Surrogate-model predictions

{"compound": "cubic ScPd3(110)/rhombohedral SrCN2(11-20)", "method": "ML-predicted r2SCAN+rVV10", "remark": "this method failed a lab check: work of separation", "work of separation W_sep [J m⁻²]": 1.18}
{"compound": "cubic LaH2(111)/orthorhombic Zr3AlN(001)", "method": "ML-predicted r2SCAN+rVV10", "work of separation W_sep [J m⁻²]": 1.64}
{"compound": "orthorhombic ScGe(010)/δ-ZnCl2(100)", "method": "ML-predicted r2SCAN+rVV10", "remark": "this method failed a lab check: work of separation", "work of separation W_sep [J m⁻²]": 1.14}
{"compound": "α-CdP2(100)/orthorhombic CaTiO3(100)", "method": "ML-predicted r2SCAN+rVV10", "work of separation W_sep [J m⁻²]": 0.82}